Approximate values from a learned model for materials that may not exist.

Formula & Symmetry & System & Functional & Remark & Result \\
\hline
LiScS$_{2}$ (10$\bar{1}$4) surface & R$\bar{3}$m, rhombohedral & - & ML-r2SCAN+rVV10 & - & VBM depth below vacuum 5.66 eV \\
P2$_{1}$/m MoTe$_{2}$(001) on top of Pnma Bi$_{2}$S$_{3}$(100) & - & - & ML-r2SCAN+rVV10 with HSE06 band edges & this method failed a lab check & φ$_{Bn}$ 0.34 eV \\
I4/mmm Ba$_{2}$ZrS$_{4}$(001)/P4/nmm SnO(001) junction & - & - & ML-r2SCAN+rVV10 with HSE06 band edges & - & band offset VBM(Ba$_{2}$ZrS$_{4}$) − VBM(SnO) -0.85 eV \\
Sc$_{2}$La$_{3}$Hg$_{4}$B$_{8}$ (0001) surface & R$\bar{3}$m, rhombohedral & - & ML-DFT-r2SCAN & - & E$_{vac}$ − E$_{F}$ 4.05 eV \\
BL LuBr(OH)$_{2}$ & - & - & ML-r2SCAN+rVV10 & this method failed a lab check & W$_{sep}$ 0.747 J/m^2 \\
K(110) coating on matlockite-type LaOBr(001) & - & - & ML-r2SCAN+rVV10 & this method failed a lab check & ideal work of separation 0.19 J/m^2 \\
BBiGeO$_{x}$ glass (B:Bi:Ge = 52:38:10) & - & - & ML-r2SCAN+rVV10 & a learned potential made the glass & material density 5.73 g/cm3 \\
Ca & Im$\bar{3}$m, cubic & dilute Ge solute & ML-DFT-r2SCAN & - & solution energy relative to the elemental solute -0.88 eV \\
Ba$_{2}$RhAl (0001) surface & P6$_{3}$/mmc, hexagonal & - & ML-DFT-r2SCAN & - & adsorption energy of CH$_{3}$ calculated with the r²SCAN functional 0.27 eV \\
TmGd2Cr9 & R-3m & (01-12) surface & ML-DFT-r2SCAN & - & surface energy γ 1.54 J/m^2 \\
Na$_{4}$Ge$_{4}$TaNb$_{3}$O$_{20}$ & P2$_{1}$, monoclinic & - & ML-DFT-r2SCAN & - & modulus of elasticity in shear 52 GPa \\
CsAg4Te4Au3S12 & P-1 & temperature: 300 & ML-DFT-r2SCAN & - & Tr(κ$_{L}$)/3 of the isotopically pure material at 300 K (BTE, r2SCAN functional) 0.41 W/(m·K) \\
Fm$\bar{3}$m Pt(111) on top of F$\bar{4}$3m CdTe(110) & - & - & ML-r2SCAN+rVV10 with HSE06 band edges & this method failed a lab check & φ$_{Bn}$ 0.14 eV \\
Al0.0625Ga0.9375As0.625P0.375/AlAs0.75P0.25 on InP(001) & - & - & ML-HSE06+SOC & this method failed a lab check & band offset CBM(AlAs$_{0.75}$P$_{0.25}$) − CBM(Al$_{0.0625}$Ga$_{0.9375}$As$_{0.625}$P$_{0.375}$) 0.03 eV \\
Ag–Ge–Si–Se glass (4 at.% Ag, 11 at.% Ge, 19 at.% Si and 66 at.% Se) & - & - & ML-r2SCAN+rVV10 & a learned potential made the glass & material density 3.89 g/cm3 \\
Ag$_{6}$SnBi$_{2}$Pt$_{2}$O$_{12}$ & R3c, rhombohedral & - & ML-DFT-r2SCAN & - & high-frequency dielectric constant ε$_{∞}$ (r2SCAN) 6.89 \\